# Neural-network predictions for real and hypothetical materials (not first-principles results)

Se$_{48}$Te$_{28}$Bi$_{24}$ glass
functional: ML-r2SCAN+rVV10
remark: a learned potential made the glass
formation energy: -0.1 eV atom⁻¹